Properties predicted by machine learning (not first-principles results).

When non-crystalline (Ga₂O₃)₀.₄₆(TiO₂)₀.₃₁₇(P₂O₅)₀.₁₂₇(ZrO₂)₀.₀₉₅ is calculated with ML-r2SCAN with HSE06's shift (remark: a learned potential made the glass; this method failed a lab check), the estimated Tauc band gap is 4.47 eV.

When amorphous Ta38Ge30Nb16Ti16 oxide is calculated with ML-r2SCAN with HSE06's shift (remark: a learned potential made the glass; this method failed a lab check), the estimated Tauc band gap is 4.49 eV.

When amorphous Ta51Cu49 oxynitride with 5% N is calculated with ML-r2SCAN with HSE06's shift (remark: a learned potential made the glass; this method failed a lab check), the estimated Tauc band gap is 3.92 eV.

We ran ML-r2SCAN with HSE06's shift on amorphous Ge57As18Te25 (remark: a learned potential made the glass; this method failed a lab check) and found that its estimated Tauc band gap is 0.35 eV.

When non-crystalline Sn₆As₂₁Sb₁₀Se₆₃ is calculated with ML-r2SCAN with HSE06's shift (remark: a learned potential made the glass; this method failed a lab check), the estimated Tauc band gap is 1.41 eV.

We ran ML-r2SCAN with HSE06's shift on non-crystalline (SiO₂)₀.₈₂₂(Al₂O₃)₀.₀₅₉(TiO₂)₀.₀₉₇(B₂O₃)₀.₀₂₂ (remark: a learned potential made the glass; this method failed a lab check) and found that its estimated Tauc band gap is 4.81 eV.

When non-crystalline (SiO₂)₀.₈₃(HfO₂)₀.₁₇ is calculated with ML-r2SCAN with HSE06's shift (remark: a learned potential made the glass; this method failed a lab check), the estimated Tauc band gap is 6.50 eV.

When non-crystalline Si₀.₅₅Mg₀.₄₅O₀.₇₉₁N₀.₅₀₆ is calculated with ML-r2SCAN with HSE06's shift (remark: a learned potential made the glass; this method failed a lab check), the estimated Tauc band gap is 4.93 eV.

When non-crystalline (Al₂O₃)₀.₃₃₃(HfO₂)₀.₄₂₇(SiO₂)₀.₂₄ is calculated with ML-r2SCAN with HSE06's shift (remark: a learned potential made the glass; this method failed a lab check), the estimated Tauc band gap is 5.96 eV.

When non-crystalline Ta₂₉In₁₃Ge₂₉Sb₂₉ is calculated with ML-r2SCAN with HSE06's shift (remark: a learned potential made the glass; this method failed a lab check), the estimated Tauc band gap is 1.32 eV.

We ran ML-r2SCAN with HSE06's shift on amorphous Al83Bi17 oxide (remark: a learned potential made the glass; this method failed a lab check) and found that its estimated Tauc band gap is 4.38 eV.

We ran ML-r2SCAN with HSE06's shift on amorphous K11Ta67Se22 (remark: a learned potential made the glass; this method failed a lab check) and found that its estimated Tauc band gap is 2.37 eV.

When non-crystalline Ga₄Ge₂₃Te₃₁Se₄₂ is calculated with ML-r2SCAN with HSE06's shift (remark: a learned potential made the glass; this method failed a lab check), the estimated Tauc band gap is 0.98 eV.

We ran ML-r2SCAN with HSE06's shift on non-crystalline Si₀.₅₁Ge₀.₄₉O₁.₆₃₄N₀.₂₄₄ (remark: a learned potential made the glass; this method failed a lab check) and found that its estimated Tauc band gap is 4.75 eV.

We ran ML-r2SCAN with HSE06's shift on non-crystalline (GeO₂)₀.₆₁₄(Nb₂O₅)₀.₂₀₅(BaO)₀.₁₈₁ (remark: a learned potential made the glass; this method failed a lab check) and found that its estimated Tauc band gap is 4.63 eV.

When amorphous K60Hf34Zr6 oxide is calculated with ML-r2SCAN with HSE06's shift (remark: a learned potential made the glass; this method failed a lab check), the estimated Tauc band gap is 4.63 eV.